ML estimates for real and hypothetical materials (not calculations):

Calculations on Li9Sc6Si5 (Cm) with ML-r²SCAN yield an imaginary part of the interband dielectric function at 1.25 eV of 16. Calculations on HfPd4Zn2Ga (R-3m) with ML-r²SCAN yield an imaginary part of the interband dielectric function at 1.25 eV of 16.